Task: estimate the ML-GGA-PBEsol result for Y2CrAlC (yttrium chromium aluminum carbide) (P4/mmm, no. 123).
Answer: ρ(300 K) 49 μΩ-cm

Q: What does ML-r²SCAN give for YCu2In5 intermetallic (Immm, no. 71)?
A: The ρ(300 K) is 19.6 μΩ-cm.

Q: What does ML-r²SCAN give for Cu7Si (Fm-3m)?
A: The ρ(300 K) is 6.1 μΩ-cm.

Task: estimate the ML-r²SCAN result for Pr3NiSn7 (Amm2).
Answer: ρ(300 K) 43.2 μΩ-cm

Task: estimate the ML-r²SCAN result for Ti10Ga6N (titanium gallium nitride) (P-31m, no. 162).
Answer: ρ(300 K) 134 μΩ-cm

Task: estimate the ML-r²SCAN result for Sr4GeTh4Br (R3m, no. 160).
Answer: ρ(300 K) 89 μΩ-cm

Q: What does ML-r²SCAN give for La2In3Si2 (lanthanum indium silicide) (C2/m, no. 12)?
A: The ρ(300 K) is 31.4 μΩ-cm.

Q: What does ML-r²SCAN give for Hf3GaO2 (hafnium gallium oxide) (I4/mmm, no. 139)?
A: The ρ(300 K) is 40.4 μΩ-cm.

Task: estimate the ML-r²SCAN result for HfBeBC (P-3m1).
Answer: ρ(300 K) 28.9 μΩ-cm

Task: estimate the ML-r²SCAN result for La16Sc3Ga15Ni6 intermetallic (I4/mmm, no. 139).
Answer: ρ(300 K) 201 μΩ-cm

Task: estimate the ML-GGA-PBEsol result for Ga2MnSn intermetallic (Fm-3m, no. 225).
Answer: ρ(300 K) 27.3 μΩ-cm

Q: What does ML-r²SCAN give for Ba2Au5Ga2 (P4/mmm)?
A: The ρ(300 K) is 47 μΩ-cm.

Task: estimate the ML-GGA-PBEsol result for CrGa intermetallic (P63/mmc, no. 194).
Answer: ρ(300 K) 63 μΩ-cm

Task: estimate the ML-GGA-PBEsol result for NbZn2Ga (P4/mmm).
Answer: ρ(300 K) 7.2 μΩ-cm

Task: estimate the ML-r²SCAN result for Au2TiSn intermetallic (P4/mmm, no. 123).
Answer: ρ(300 K) 38.6 μΩ-cm

Q: What does ML-PBEsol with spin–orbit coupling give for YbMg intermetallic (Pm-3m, no. 221)?
A: The ρ(300 K) is 12.3 μΩ-cm.

Q: What does ML-r²SCAN give for Zr4C3 (zirconium carbide) (R-3m, no. 166)?
A: The ρ(300 K) is 27.2 μΩ-cm.

Task: estimate the ML-r²SCAN result for YNi4Si (yttrium nickel silicide) (Cmmm, no. 65).
Answer: ρ(300 K) 14.5 μΩ-cm

Q: What does ML-r²SCAN give for RhIn11Sc4LaSr2 (P4/mmm, no. 123)?
A: The ρ(300 K) is 33.5 μΩ-cm.

Q: What does ML-r²SCAN give for Mg2Fe5Ge4 (magnesium iron germanide) (I-42m, no. 121)?
A: The ρ(300 K) is 125 μΩ-cm.

Q: What does ML-GGA-PBEsol give for Ga3V8Zr4B2N4 (Cmcm, no. 63)?
A: The ρ(300 K) is 76 μΩ-cm.

Task: estimate the ML-GGA-PBEsol result for HfFe3P2 (Immm).
Answer: ρ(300 K) 70 μΩ-cm

Q: What does ML-r²SCAN give for TiNi2 intermetallic (Cmmm, no. 65)?
A: The ρ(300 K) is 23.3 μΩ-cm.

Task: estimate the ML-r²SCAN result for Tb2Ni6InRu9 intermetallic (P6/mmm, no. 191).
Answer: ρ(300 K) 55 μΩ-cm